Surrogate-model predictions

When a complex of vanadium at an interstitial site and nickel at an interstitial site in diamond cubic silicon (Fd-3m, No. 227) is calculated with ML-HSE06 hybrid DFT (remark: shallow levels aren't counted), the (2+/+) thermodynamic transition level above the valence band edge is 0.29 eV.
When the Fe_Ga-Si_N pair in wurtzite GaN is calculated with ML-HSE06 (remark: shallow levels aren't counted), the transition level above valence band (+3/+2) is 0.38 eV.
We ran ML-predicted HSE06 on a complex of a F atom occupying a C site and N substituting for Si in 4H-SiC (remark: shallow levels aren't counted) and found that its transition level above valence band (+2/+1) is 1.63 eV.
We ran ML-predicted HSE06 on the Al_Ga-Ti_Ga complex in zinc-blende GaAs (remark: shallow levels aren't counted) and found that its transition level above valence band (+1/0) is 0.66 eV.
When a single Fe atom replacing Al in the first coordination shell of Zr occupying one Al site in wurtzite AlN (P63mc) is calculated with ML-HSE06 (remark: shallow levels aren't counted), the +1/0 thermodynamic level (from VBM) is 2.61 eV.
When the Be_Hf-Sn_Hf complex in monoclinic HfO2 is calculated with ML-estimated HSE06 (remark: shallow levels aren't counted), the transition level above valence band (+1/0) is 0.73 eV.
We ran estimated HSE06 on Y on B's site next to interstitial B in h-BN (P63/mmc) (remark: shallow levels aren't counted) and found that its energy of the +3/+2 transition above the valence band top is 0.1 eV.
When a complex of B in place of one Zr atom and an extra, interstitial Ni atom in monoclinic ZrO2 (P21/c) is calculated with ML-predicted HSE06 (remark: shallow levels aren't counted), the location of ε(0/-1) above the valence band edge is 3.41 eV.
We ran ML-estimated HSE06 on the nearest-neighbour pair of B substituting for La and the Ge_La substitutional defect in hexagonal La2O3 (P-3m1) (remark: shallow levels aren't counted) and found that its -3/-5 charge-state transition energy above the VBM is 4.85 eV.
We ran surrogate HSE06 on a complex of In in place of one Ga atom and an extra, interstitial Fe atom in zinc-blende GaP (remark: shallow levels aren't counted) and found that its +1/0 level, VBM-referenced is 1.13 eV.
We ran surrogate HSE06 on a nearest-neighbor pair of Sc on the Sn site and Na substituting for Sn in litharge-type SnO (remark: shallow levels aren't counted) and found that its transition level above valence band (0/-2) is 0.54 eV.
When one Li atom in place of a host Be atom directly beside Ca at a site normally held by Be in wurtzite BeO (P63mc) is calculated with surrogate HSE06 (remark: shallow levels aren't counted), the transition level above valence band (0/-1) is 1.51 eV.
When Hf on the Si site next to Te in place of one O atom in α-quartz SiO2 (P3221) is calculated with ML-estimated HSE06 (remark: shallow levels aren't counted), the -1/-2 charge-state transition energy above the VBM is 7.52 eV.
When Ga on Al's site next to P on O's site in α-Al2O3 is calculated with ML-HSE06 (remark: shallow levels aren't counted), the E(-1/-3) − E_VBM is 7.76 eV.
When an As_O substitution next to La at a Mg site in rock-salt MgO is calculated with ML-estimated HSE06 (remark: shallow levels aren't counted), the position of the +4/+3 level above the VBM is 0.57 eV.
We ran ML-estimated HSE06 on the Fe_i-O_i pair in β-Si3N4 (remark: shallow levels aren't counted) and found that its thermodynamic +1/0 level above the valence band is 1.66 eV.
When a nearest-neighbor pair of Ta at an Al site and As in place of one O atom in rhombohedral LaAlO3 is calculated with surrogate HSE06 (remark: shallow levels aren't counted), the +1/0 charge-state transition energy above the VBM is 4.59 eV.
When a single Cl atom replacing Se directly beside a single Sr atom replacing W in bulk 2H-WSe2 is calculated with ML-HSE06 (remark: shallow levels aren't counted), the thermodynamic charge transition level (-1/-2) from the valence band is 0.85 eV.
We ran surrogate HSE06 on a single O atom replacing C directly beside N at a site normally held by C in diamond (remark: shallow levels aren't counted) and found that its position of the +1/0 level above the VBM is 2.21 eV.
When an extra, interstitial lithium atom beside a sulfur atom occupying an oxygen site in cubic Sc2O3 (Ia-3) is calculated with surrogate HSE06 (remark: shallow levels aren't counted), the 0/-1 level, VBM-referenced is 5.38 eV.
We ran ML-HSE06 on N substituting for P and Ag at a site normally held by In side by side in zinc-blende InP (remark: shallow levels aren't counted) and found that its location of ε(0/-1) above the valence band edge is 0.24 eV.
When a vanadium interstitial adjacent to a Li interstitial in monoclinic gallium oxide is calculated with estimated HSE (remark: shallow levels aren't counted), the transition level above valence band (+3/+2) is 2.77 eV.
We ran estimated HSE06 on P on the O sublattice and one Sc atom in place of a host Sn atom side by side in rutile SnO2 (remark: shallow levels aren't counted) and found that its thermodynamic +2/0 level above the valence band is 2.14 eV.
We ran ML-predicted HSE06 on the S_Te-Co_i pair in cubic ZnTe (remark: shallow levels aren't counted) and found that its 0/-1 thermodynamic level (from VBM) is 2.11 eV.
When N on S's site next to interstitial vanadium (V, which isn't a vacancy) in zinc-blende ZnS (F-43m) is calculated with ML-estimated HSE06 hybrid DFT (remark: shallow levels aren't counted), the (+1/0) level relative to the valence band maximum is 1.93 eV.
We ran ML-predicted HSE06 on Mn on Ge's site next to a vacancy of O in alpha-quartz GeO2 (remark: shallow levels aren't counted) and found that its (+2/+1) level measured from the valence band maximum is 2.08 eV.
We ran estimated HSE on the complex formed by the In self-interstitial and interstitial vanadium in bixbyite In2O3 (remark: shallow levels aren't counted) and found that its (+4/+2) defect level above the top of the valence band is 1.92 eV.
When the nearest-neighbour pair of P at a site normally held by Si and Ni at an interstitial site in ZrSiO4 (I41/amd) is calculated with estimated HSE06 (remark: shallow levels aren't counted), the +3/+2 thermodynamic level (from VBM) is 2 eV.
When the nearest-neighbour configuration of Nb substituting for Y and the Te_O substitutional defect in C-type Y2O3 is calculated with surrogate HSE06 (remark: shallow levels aren't counted), the position of the -1/-2 level above the VBM is 5.41 eV.
We ran ML-HSE06 on the F_N-Hf_Si complex in Si2N2O (Cmc21) (remark: shallow levels aren't counted) and found that its transition level above valence band (+2/0) is 2.79 eV.
We ran ML-estimated HSE06 on Re at a site normally held by Zn next to Mg substituting for Zn in B4 ZnO (remark: shallow levels aren't counted) and found that its ε(+3/+2) referenced to the valence band edge is 1.12 eV.